Estimated by a model fitted to DFT

wurtzite GaN, Te on N's site next to interstitial N by estimated HSE06 → binding energy in the neutral charge state 1.15 eV
cubic GaAs, nearest-neighbor pair of a Li interstitial and P substituting for Ga by estimated HSE06 → binding energy (positive if they attract) (between neutral defects) 0.39 eV
bixbyite In2O3, S_O-Sn_In complex by estimated HSE06 → reaction energy gain for S_O(+6) + Sn_In(+1) → S_O–Sn_In(+7) -1.85 eV
4H-SiC, Pd_C-Be_i complex by estimated HSE06 → binding energy when E_F lies at the conduction band's bottom 1.26 eV
zinc-blende ZnS [F-43m], Ge_Zn-Zr_Zn complex by ML-estimated HSE06 → Fermi-level-dependent binding energy at the conduction band's bottom 0.44 eV
α-quartz SiO2, C on the O sublattice adjacent to the Ag-on-Si substitution by ML-predicted HSE06 → neutral complex dissociation energy 6.37 eV
InGaZnO4 [P2/m], Li on Ga's site next to Na on Ga's site, an ordered alloy by ML-predicted HSE06 → defect-pair binding energy for Li_Ga(+1) + Na_Ga(0) → Li_Ga–Na_Ga(+1) 1.45 eV
β-Ga2O3, P on Ga's site next to interstitial Na by surrogate HSE06 → binding energy with pair and constituents neutral 0.38 eV
monoclinic ZrO2, nearest-neighbour pair of a single Ca atom replacing Zr and Cu at an interstitial site by surrogate HSE06 → energy gain upon Ca_Zr(-2) + Cu_i(+2) → Ca_Zr–Cu_i(0) 1.2 eV
θ-Al2O3, nearest-neighbour pair of the Li_i defect and Lu on the Al sublattice by surrogate HSE06 → binding energy (positive if they attract) (Fermi level at the valence band's top) -0.12 eV
hafnon, HfSiO4, In in place of one Si atom next to Mg replacing a Si atom by ML-estimated HSE06 → binding energy associated with In_Si(0) + Mg_Si(+1) → In_Si–Mg_Si(+1) 0.69 eV
w-AlN, Cd_Al-N_i pair by ML-HSE06 → fixed-charge binding energy for Cd_Al(-1) + N_i(-1) → Cd_Al–N_i(-2) -0.53 eV